Output of a DFT surrogate

When the (110) surface of ScGeS4 (Cmc21) is calculated with ML-DFT-r2SCAN, the surface energy per unit area is 0.1 J/m^2.
When Ba₂F₂GeTe₂ (#115) (at 300 K) is calculated with ML-r2SCAN+rVV10, the lattice thermal conductivity without isotope scattering is 1.8 W/m·K.
We ran an ML model of a dielectric-dependent hybrid with spin–orbit coupling on the interface of LaAlₓSc₁₋ₓO₃ (x = 0.75) with SrSnO₃, coherently strained to (001)-oriented Sr₀.₅Pb₀.₅SnO₃ (remark: this method failed a lab check) and found that its valence-band edge of LaAl₀.₇₅Sc₀.₂₅O₃ above that of SrSnO₃ is 0.7 eV.
We ran ML-r2SCAN with hybrid band edges on an a-Si₀.₈Be₀.₂O₁.₈/4H-SiC stack (remark: a learned potential made the glass; this method failed a lab check) and found that its conduction-edge offset (Si₀.₈Be₀.₂O₁.₈ relative to 4H-SiC) is 2.9 eV.
When a LaS contact to Si(100) is calculated with ML-r2SCAN with HSE06 band edges (remark: this method failed a lab check), the electron injection barrier is 0.5 eV.
We ran ML-DFT-r2SCAN on the (001) face of Ge₂Ti₆Zn (#123) and found that its ΔE_ads(OOH) at the r²SCAN level is 2.1 eV.
We ran ML-DFT-r2SCAN on Ag₈Pd₃ (#12) and found that its plasma frequency is 6.6 eV.
When Au₃BaGaS₄ (#14) is calculated with ML-HSE06 with spin-orbit coupling where it matters, averaged at 300 K, over all directions, the direction-averaged hole mass from HSE06 is 0.7 m₀.
We ran ML-r2SCAN+rVV10 on amorphous Na41Si32O27 oxide (remark: a learned potential made the glass) and found that its formation energy per atom is -2.7 eV per atom.
When monolayer TiS3 on NbS2 is calculated with ML-r2SCAN+rVV10 with HSE06 band edges (remark: this method failed a lab check), the electron injection barrier is 1.0 eV.
We ran ML-r2SCAN+rVV10 on bilayer CoO(OH) (remark: this method failed a lab check) and found that its work of separation is 0.88 J/m^2.
When O vacancy in Ca3O4 (P42/mbc) is calculated with ML-DD-RSH-CAM (remark: further charges may be stable), the trap level E_t − E_v (1+/0) is 2.4 eV.
When KDyP4O12 (P-1) is calculated with ML-DFT-r2SCAN, the conduction-band effective mass is 0.5 m₀.
We ran ML-DFT-HSE06 on Ge_Ca in Ca₄N₄Zr (#2) (remark: further charges may be stable) and found that its trap level E_t − E_v (1+/0) is 1.5 eV.
We ran ML-r2SCAN+rVV10 on K₂Rb₁₀Sr₃Te₂₅ (#1) and found that its directionally averaged lattice thermal conductivity κ_l at room temperature for a monoisotopic composition (Peierls–Boltzmann equation, r2SCAN) is 0.30 W/m·K.
We ran ML-DFT-r2SCAN on Hf solute in Ag at 750 K and found that its grain-boundary segregation free energy ΔG_seg is -0.1 eV.